Surrogate-model predictions

C-type Y2O3, Zn-K pair (Zn_Y–K_i)
functional: surrogate HSE06 hybrid DFT
remark: shallow levels aren't counted
(+2/+1) thermodynamic transition level above the valence band edge: 0.56 eV

SiO2 in P3221, Cu migration by the interstitial mechanism, α-quartz, charge 0
functional: ML-estimated HSE06 hybrid DFT
migration barrier: 0.1 eV

diamond-cubic Ge in Fd-3m, Si on Ge's site next to interstitial Na
functional: ML-predicted HSE06 hybrid DFT
binding energy Eb for Si_Ge (q = 0) + Na_i (q = +1) ⇌ (Si_Ge–Na_i) (q = +1) (positive means attraction): -0.01 eV

4H-SiC, Te-C pair (Te_C–C_i)
functional: ML-HSE06 hybrid DFT
binding energy Eb for Te_C (q = 0) + C_i (q = -1) ⇌ (Te_C–C_i) (q = -1) (positive means attraction): 1.78 eV

YF3 in Pnma, Co migration by the interstitial mechanism, orthorhombic, charge +1
functional: ML-r2SCAN meta-GGA
migration barrier: 1.34 eV

hexagonal La2O3, Ag-C pair (AgLa–CLa)
functional: ML-HSE06 hybrid DFT
remark: shallow levels aren't counted
(−5/−7) thermodynamic transition level above the valence band edge: 4.67 eV

wurtzite GaN in P6_3mc, F-Na pair (F_N–Na_i)
functional: ML-predicted HSE06 hybrid DFT
binding energy Eb for neutral defects (positive means attraction): 0.44 eV

bromellite (BeO), C-I pair (CO–IO)
functional: ML-predicted HSE06 hybrid DFT
binding energy Eb for C_O (q = +1) + I_O (q = +1) ⇌ (C_O–I_O) (q = +2) (positive means attraction): 0.73 eV

α-Al2O3, Ag-Si pair (AgAl–SiAl)
functional: ML-predicted HSE06 hybrid DFT
remark: shallow levels aren't counted
(+1/0) thermodynamic transition level above the valence band edge: 0.93 eV

quartz-type GeO2, Al-Zn pair (AlGe–ZnGe)
functional: ML-HSE06 hybrid DFT
remark: shallow levels aren't counted
(0/−1) thermodynamic transition level above the valence band edge: 1.82 eV

m-HfO2, Br-Lu pair (BrO–LuHf)
functional: estimated HSE06 hybrid DFT
binding energy Eb for neutral defects (positive means attraction): 5.27 eV

β-Ga2O3, Cl-N pair (Cl_O–N_i)
functional: surrogate HSE06 hybrid DFT
binding energy Eb for Fermi energy at mid-gap (positive means attraction): -0.48 eV

2H-WS2 in P6_3/mmc, Ca-Si pair (CaW–SiW)
functional: surrogate HSE06 hybrid DFT
remark: shallow levels aren't counted
(−1/−2) thermodynamic transition level above the valence band edge: 0.69 eV

baddeleyite (ZrO2), Ba-Te pair (BaZr–TeO)
functional: ML-estimated HSE06 hybrid DFT
binding energy Eb for neutral defects (positive means attraction): 2.67 eV

wurtzite AlN in P63mc, Re on Al's site next to Y on Al's site
functional: estimated HSE06 hybrid DFT
binding energy Eb for Re_Al (q = -1) + Y_Al (q = 0) ⇌ (Re_Al–Y_Al) (q = -1) (positive means attraction): 0.32 eV

wurtzite ZnO, P_i diffusion, +1 charge state
functional: surrogate r2SCAN meta-GGA
migration barrier: 1.16 eV